# A fitted model's guesses for materials that may not exist (not first-principles results)

cubic ScCu3Te4 [P-43m, no. 215]; ML-r²SCAN+rVV10; ωp: 2.92 eV
triclinic Cu9Ru3Ra [P1, no. 1]; ML-r²SCAN; ωp: 2.73 eV